Neural-network predictions for real and hypothetical materials.

ML-DFT-HSE06 gives the (101) face of SrKPO4 (space group Pnma) (from the bulk band edges) an ionization energy of 6.4 eV.
ML-DFT-r2SCAN gives the (110) face of IrPSe (space group P21/c) (from the bulk band edges) an ionization energy of 5.5 eV.
ML-DFT-HSE06 predicts that the (001) face of Ca2Li16S3O19 (space group P-1) (from the bulk band edges) has an ionization energy of 5.7 eV.
ML-DFT-HSE06 gives the (100) face of Zn4As6ON12 (space group I-43m) (from the bulk band edges) an ionization energy of 7.0 eV.
ML-DFT-r2SCAN gives the (100) surface of Fr2(OH)Cl (space group P21/m) (from the bulk band edges) an ionization energy of 4.7 eV.
ML-DFT-HSE06 gives the (001) face of Ge8Te6H17C18N3O4 (space group P1) (from the bulk band edges) an ionization energy of 4.7 eV.
ML-DFT-HSE06 predicts that the (10-1) face of LaVS4 (lanthanum vanadium sulfide) (space group P21/m) (from the bulk band edges) has an ionization energy of 6.5 eV.
ML-DFT-HSE06 gives the (22-1) face of GdDyMg2S6 (gadolinium dysprosium magnesium sulfide) (space group Cm) (from the bulk band edges) (remark: 4f levels left out) an ionization energy of 6.2 eV.